Learned estimates of DFT results for materials that may not exist

ML-DD-RSH-CAM predicts that Cl(Se) in CdCu2GeS2Se2 (C2) (remark: further charges may be stable) has an acceptor ionization energy (1-/0) of 1.73 eV.